cadmium zinc selenide Cd2ZnSe3 (Imm2), Li substitutional on Cd (Li_Cd) by ML-HSE06 (remark: further charges may be stable) -> (0/−) thermodynamic transition level above the valence band edge 0.04 eV
Pmmm KAuO2(010) on Cmc21 SrBi2Ta2O9(100) by ML-r2SCAN+rVV10 with HSE06 band edges -> valence band lineup (KAuO2 measured from SrBi2Ta2O9) 2.44 eV
Ba3TeO6 (Fm-3m) by ML-r²SCAN -> optical dielectric constant calculated with r2SCAN 3.72
intermetallic SrCa13Mg2In (C2/m) by ML-r²SCAN -> predicted energy band gap 0.00 eV
Sr3O2(AsO4) (Cmc21) by ML-r²SCAN -> modulus of rigidity (G) 25.4 GPa
Ge4SiTe6 (P-1) by ML-r²SCAN -> optical dielectric constant calculated with r2SCAN 12.4
CaCd(SO4)2 (I-4m2) by ML-r²SCAN -> hole effective mass m_p* 3.4 m_e
NaAg7Cd4Zr4Te8Se8 (P1) by ML-G0W0 with spin-orbit coupling -> predicted energy band gap 1.72 eV
KNaTeO4(11-20) slab (P3m1) by ML-r²SCAN -> surface energy 0.40 J/m^2
Hg0.625Zn0.375S0.8125Te0.1875/Zn0.0625Cd0.5Mg0.4375S interface (substrate: Ge(110)) by ML-HSE06 with spin–orbit coupling (remark: this method failed a lab check) -> conduction band lineup (Zn0.0625Cd0.5Mg0.4375S measured from Hg0.625Zn0.375S0.8125Te0.1875) 0.98 eV
scandium tin selenide Sc8Sn2Se17 (Pnma) by ML-r2SCAN+rVV10 -> CBM effective mass 1.10 m_e
film of cubic SiGe(110) on rhombohedral B6O(01-12) by ML-r2SCAN+rVV10 (remark: this method failed a lab check) -> work of separation per unit area 2.95 J/m^2
NdPtI (P-3m1) by ML-HSE06 (remark: 4f levels left out) -> predicted energy band gap 1.01 eV
Cu, isolated Sc solute atom by ML-r²SCAN -> heat of solution with respect to the pure elemental solute 0.03 eV
glassy Sn50Se29S21 by ML-r2SCAN+rVV10 (remark: a learned potential made the glass) -> formation energy per atom (E_form) -0.26 eV per atom
film of hexagonal PtSn(10-10) on cubic AlP(111)A by ML-r2SCAN+rVV10 (remark: this method failed a lab check) -> work of separation per unit area 1.50 J/m^2
Li4O(O2) (Pnma), (102)-oriented surface, from the bulk band edges by ML-HSE06 -> VBM depth below vacuum 4.59 eV
RbSCN (Ima2) by ML-r²SCAN -> CBM effective mass 0.89 m_e
film of tetragonal Cu2WS4(001) on SiO2(001) (P43212) by ML-r2SCAN+rVV10 with HSE06 band edges -> valence band lineup (Cu2WS4 measured from SiO2) 3.01 eV
C13H10BrN3O2 (P-1) by ML-HSE06 -> predicted energy band gap 3.26 eV
intermetallic HfZrNi(110) slab (Fmmm) by ML-RPBE -> adsorption energy of atomic hydrogen at the GGA-RPBE level -0.89 eV
AlLa gate electrode on a-ZrO2, interfacial oxygen 2 nm⁻² by ML-r²SCAN (remark: a learned potential made the glass; this method failed a lab check) -> gate electrode EWF 3.52 eV
rubidium europium vanadium oxide Rb3EuV2O8 (P-1), temp. 300 K by ML-r²SCAN -> isotope-pure lattice thermal conductivity (LTC) 0.92 W/m-K
mercury molybdenum bromide Hg2MoBr6 (P-1) by ML-r2SCAN+rVV10 -> ω_p 1.01 eV
gallium aluminum oxide Ga7AlO12 (P-1), Li interstitial (Li_i) by an ML model of the study of a defect (r2SCAN, against HSE06's band edges) (remark: further charges may be stable) -> ΔH_f of the defect at E_F = E_VBM + E_g/2 in its most favorable growth limit 0.47 eV
glassy As56S44 by ML-HSE06 (remark: a learned potential made the glass) -> predicted band gap (tail states excluded) 2.30 eV
L21 SmCu2In, interchange of one Cu atom and one In atom, charge: 0 by ML-r²SCAN -> formation energy of a pair of neighbouring anti-site defects 1.44 eV
SrB4O7 (Pnma), neutral Sr vacancy (V_Sr), Sr-rich limit by ML-r²SCAN -> formation enthalpy 11.46 eV
Ti2Ni2InSb (I-42d) by ML-r²SCAN -> ε_inf 23.3
NaC6H3O5N2·H2O (C2) by ML-HSE06 -> predicted energy band gap 3.06 eV
MoTeSe(0001) slab (P-3m1) by ML-r2SCAN+D4 -> surface energy 0.13 J/m^2
melt-quenched amorphous Ti46B37W17 by ML-r²SCAN (remark: a learned potential made the glass) -> formation energy per atom (E_form) -0.27 eV per atom